Crystal & Symmetry & Case & Theory & Result \\
\hline
CdCu2V2O8 & R-3 & (01-12) surface, from the bulk band edges & ML-HSE & VBM depth below vacuum 8.27 eV \\
B3H6C3N14O6 & C2/m & - & ML-r2SCAN+rVV10 & predicted VBM–CBM gap 2.12 eV \\
CaGaC & P4/nmm & neutral vacant carbon site (VC), at the C-rich extreme & ML-r2SCAN+rVV10 & E_f 0.60 eV \\
Ag3VSe4 (100) surface & P-43m & - & ML-r2SCAN+rVV10 & VBM depth below vacuum 4.36 eV \\